orthorhombic Nd$_{2}$S$_{3}$(101)/hexagonal In$_{2}$Se$_{3}$(10$\bar{1}$0) heterojunction by ML-r2SCAN+rVV10 with HSE06 band edges (remark: 4f levels left out) → hole barrier from Nd$_{2}$S$_{3}$ into In$_{2}$Se$_{3}$ 0.0 eV
Fm-3m BaTe(100) on Cmcm YBO3(100) by ML-r2SCAN+rVV10 with HSE06 band edges → hole barrier from BaTe into YBO$_{3}$ 2.9 eV
F-43m AlAs(100) on Pn-3m SiC2N4(110) by ML-r2SCAN+rVV10 with HSE06 band edges → hole barrier from AlAs into SiC$_{2}$N$_{4}$ 1.7 eV
t-ZrO$_{2}$(101)/tetragonal ScVO$_{4}$(100) heterojunction by ML-r2SCAN+rVV10 with HSE06 band edges → hole barrier from ZrO$_{2}$ into ScVO$_{4}$ 0.2 eV
cubic Ge(110)/kesterite-type Cu$_{2}$ZnGeTe$_{4}$(100) heterojunction by ML-r2SCAN+rVV10 with HSE06 band edges → hole barrier from Ge into Cu$_{2}$ZnGeTe$_{4}$ 0.2 eV
Fm-3m Cs2TeCl6(100) on Fd-3m Si(100) by ML-r2SCAN+rVV10 with HSE06 band edges → hole barrier from Cs$_{2}$TeCl$_{6}$ into Si -1.4 eV
cubic Mg$_{2}$Sn(111)/orthorhombic SrZrO$_{3}$(010) heterojunction by ML-r2SCAN+rVV10 with HSE06 band edges → hole barrier from Mg$_{2}$Sn into SrZrO$_{3}$ 4.7 eV
cubic BaS(100)/cubic CdSe(110) heterojunction, lattice match 3 by ML-r2SCAN+rVV10 with HSE06 band edges → hole barrier from BaS into CdSe -0.5 eV
monoclinic Zn$_{2}$V$_{2}$O$_{7}$(110)/cubic PbS(110) heterojunction by ML-r2SCAN+rVV10 with HSE06 band edges → hole barrier from Zn$_{2}$V$_{2}$O$_{7}$ into PbS -3.1 eV
cubic LiCl(100)/orthorhombic Ca$_{2}$SiO$_{4}$(100) heterojunction by ML-r2SCAN+rVV10 with HSE06 band edges → hole barrier from LiCl into Ca$_{2}$SiO$_{4}$ -0.6 eV
P41212 SiO2(101) on P63/mmc GaS(0001) by ML-r2SCAN+rVV10 with HSE06 band edges → hole barrier from SiO$_{2}$ into GaS -3.0 eV
tetragonal Ba$_{2}$CaWO$_{6}$(112)/cubic Li$_{2}$Te(110) heterojunction by ML-r2SCAN+rVV10 with HSE06 band edges → hole barrier from Ba$_{2}$CaWO$_{6}$ into Li$_{2}$Te -2.5 eV
trigonal MgAl$_{2}$C$_{2}$(10$\bar{1}$1)/rhombohedral MoS$_{2}$(0001) heterojunction, lattice match 2 by ML-r2SCAN+rVV10 with HSE06 band edges → hole barrier from MgAl$_{2}$C$_{2}$ into MoS$_{2}$ 0.9 eV
wurtzite-stannite Cu$_{2}$CdSiSe$_{4}$(010)/orthorhombic AgCuS(100) heterojunction by ML-r2SCAN+rVV10 with HSE06 band edges → hole barrier from Cu$_{2}$CdSiSe$_{4}$ into AgCuS -0.6 eV
I41/amd TiO2(112) on Cmcm Ta3N5(001) by ML-r2SCAN+rVV10 with HSE06 band edges → hole barrier from TiO$_{2}$ into Ta$_{3}$N$_{5}$ -2.2 eV
C2/c ZrMo2O8(20-1) on P212121 As2O5(100), fit 2 by ML-r2SCAN+rVV10 with HSE06 band edges → hole barrier from ZrMo$_{2}$O$_{8}$ into As$_{2}$O$_{5}$ 0.4 eV